Estimates, from a fitted model

For each compound: ML-estimated Debye temperature θ_D [K]; ML-estimated room-temperature thermal conductivity [W/(m K)]; ML-estimated modulus of compression [GPa]; ML-estimated enthalpy of formation ΔH_f [eV/atom]
ErS<sub>2</sub>Al<sub>4</sub> | 400, 19.2, 78, -0.9
Sr<sub>2</sub>ZnAs<sub>2</sub> | 270, 1.52, 48.4, -1.0
EuNi<sub>2</sub>S<sub>4</sub> | 300, 2.00, 83, -1.0
ZrCo3N (Pm-3m) | 400, 12.3, 199, -0.61
TaPdSe<sub>5</sub> | 180, 4.41, 34.8, -0.56
CrLaRuO<sub>6</sub> | 390, 3.59, 131, -2.3
AgP | 240, 1.42, 65, -0.02
CsPd<sub>2</sub>O<sub>3</sub> (Cmcm) | 200, 4.06, 36.4, -0.9